Machine-learning estimates, not calculations

When a pair made of F at an interstitial site and K at an interstitial site in 4H-SiC is calculated with ML-predicted HSE06 hybrid DFT (remark: shallow levels aren't counted), the (+2/0) level relative to the valence band maximum is 0.55 eV.